Approximate values from a learned model for known or invented materials (not first-principles results).

Zn₂Ge₂SbP₃ in #5, at 300 K
functional: ML-r2SCAN
κ_lat (c axis): 21.6 W m-1 K-1

La₄ZnTe₃ in #166, at 300 K
functional: ML-r2SCAN+rVV10
κ_lat (c axis): 6.9 W m-1 K-1